Predictions of a model fitted to DFT for known or invented materials.

ML-DFT (r2SCAN) predicts that tetragonal B8 Cl3 O18 Sc1 Sr4 Zn2 (space group No. 102) has a m_e* of 0.73 m₀.
ML-PBE0 gives monoclinic ordered Sr0.75Ca0.25TiO3 (space group No. 6) a clamped-ion dielectric permittivity ε(∞) of 4.97.
ML-r2SCAN+rVV10 predicts that tetragonal ZnF2(101)/cubic Y2O3(110) (remark: this method failed a lab check) has a work of interfacial separation of 1.49 J/m2.
ML-DFT (r2SCAN) gives monoclinic Mg6 P2 Sb2 Si1(010) surface (space group No. 8) a r²SCAN ΔE_ads(H) of -0.26 eV.
ML-r2SCAN+U+rVV10 predicts that Si16Mo3WO44 (space group P21) has a K_0 of 38.2 GPa.
ML-DFT (r2SCAN) gives the (001) surface of LiScHfO4 (space group Pnma) an E_vac − E_VBM of 6.60 eV.
ML-hybrid DFT (HSE06) gives C on N's site in InGa2N3 (space group Cmc21) (remark: further charges may be stable) a charge-state transition level (+/0) referenced to the VBM of 0.27 eV.
ML-DFT (r2SCAN) predicts that tetragonal Cu1 Ga1 Te4 Zn2 (space group No. 121) has a high-frequency dielectric constant ε_∞ (r2SCAN) of 9.3.
ML-r2SCAN+rVV10 predicts that hexagonal Ta2AlC(0001)/trigonal SiO2(01-11) (remark: this method failed a lab check) has a work of interfacial separation of 2.42 J/m2.
ML-DFT (r2SCAN) predicts that amorphous 68.1Al2O3-18.5MgO-13.4SiO2 (mol%) (remark: a learned potential made the glass) has a DC dielectric constant of 8.2.
ML-DFT (r2SCAN) predicts that the (001) surface of Ag16ScB15Te32 (space group I-4) has a surface energy σ of 0.36 J/m2.
ML-hybrid DFT (HSE06) gives a Pt vacancy defect (VPt) in cubic platinum pernitride (space group No. 205) (remark: further charges may be stable) a charge-state transition level (+/0) referenced to the VBM of 0.69 eV.
ML-r2SCAN+rVV10 with HSE06 band edges gives Cmcm TaB(001) on P4/nmm LaSF(001), fit 2 (remark: this method failed a lab check) an electron Schottky barrier of -0.21 eV.
ML-DFT (r2SCAN) predicts that cubic Co2 Mg1 Zr1(110) surface (space group No. 225) has a workfunction of 4.16 eV.
ML-r2SCAN with HSE06 band edges gives AuPb2 on 6H-SiC(000-1) (remark: this method failed a lab check) an electron Schottky barrier of 1.35 eV.
ML-DFT (r2SCAN) gives monoclinic Mg1 P4 Te1(100) surface (space group No. 4) an E_vac − E_VBM of 4.98 eV.
ML-DFT (r2SCAN) gives orthorhombic ordered Zr1.5Ti1.5WC4(021) surface (space group No. 65) a surface energy σ of 1.66 J/m2.
ML-DFT (r2SCAN) predicts that monoclinic La4 N2 Se1 Te2 (space group No. 12) has a high-frequency dielectric constant ε_∞ (r2SCAN) of 7.83.
ML-r2SCAN+rVV10 with HSE06 band edges gives a rhombohedral PtCoO2(0001)/tetragonal Bi2OS2(001) stack (remark: this method failed a lab check) an electron Schottky barrier of -0.29 eV.
ML-r2SCAN with HSE06 band edges gives a Nb4N5/GaSb(110) Schottky contact (remark: this method failed a lab check) an electron Schottky barrier of 0.47 eV.
an ML model of a dielectric-dependent hybrid+SOC gives a PbZrO3/LaYO3 heterostructure, strained to SrHf0.25Sn0.75O3 (001) (remark: this method failed a lab check) a band offset VBM(PbZrO3) − VBM(LaYO3) of 0.74 eV.
ML-DFT (r2SCAN) predicts that SrCa2Cu6 (space group P6/mmm) has an α_V/3 at 300 K of 16.9 ppm/°C.
ML-DFT (r2SCAN) predicts that a Cd/ZnS(110) Schottky contact has an interfacial energy γ of 0.34 J/m2.
ML-r2SCAN+rVV10 gives amorphous S26Se74 (remark: a learned potential made the glass) a ρ of 3.64 g/cm³.
ML-r2SCAN+rVV10 predicts that F-43m ZnTe(110) on P21/c MoO2(10-1), fit 2 (remark: this method failed a lab check) has a work of interfacial separation of 0.43 J/m2.
ML-r2SCAN+rVV10 with HSE06 band edges gives the tetragonal SrMoO4(001)/monoclinic Ta2O5(110) heterojunction a band offset VBM(SrMoO4) − VBM(Ta2O5) of -1.12 eV.
ML-DFT (r2SCAN) predicts that orthorhombic As1 P1 Ru1 Si1 (space group No. 62) has an E_f of -0.44 eV atom⁻¹.
ML-r2SCAN+rVV10 predicts that one yttrium and one indium atom with their lattice sites swapped in orthorhombic Ba2 In1 S5 Y1 (space group No. 36) (charge: 0) has a ΔE for site exchange of a nearby atom pair of 0.90 eV.
ML-r2SCAN+rVV10 with HSE06 band edges gives Y(0001) on WO3(001) an electron Schottky barrier of 0.10 eV.
ML-DFT (r2SCAN) gives Ca6ZrO8 (space group Fm-3m) an α_V/3 at 300 K of 11.1 ppm/°C.
ML-r2SCAN and r2SCAN+rVV10 predicts that trigonal mercury selenide (space group No. 152) has a static dielectric constant ε_0 of 24.6.
ML-r2SCAN+rVV10 with HSE06 band edges gives a rhombohedral PtTe(0001)/tetragonal KN3(112) stack (remark: this method failed a lab check) an electron Schottky barrier of 4.24 eV.